Formula  Space group  Theory  Remark  Result
amorphous Ge30Te41Se29  -  ML-r²SCAN with HSE06's shift  a learned potential made the glass; this method failed a lab check  predicted optical gap E_opt from Tauc extrapolation 0.8 eV
ZrBr  P-3m1  ML-r²SCAN+rVV10  -  ωp 1.2 eV
Nb18N19  C2  ML-r²SCAN  -  predicted band gap 0.0 eV
CdAs2O6  P6_3/mcm  ML-r²SCAN  without LO-TO splitting  highest-frequency Γ mode without LO–TO splitting 768 cm-1